Surrogate-model predictions

[surrogate HSE06] polar orthorhombic HfO2, P on Hf's site next to interstitial H (remark: shallow levels aren't counted): distance of the 0/-2 level below the conduction band = 1.49 eV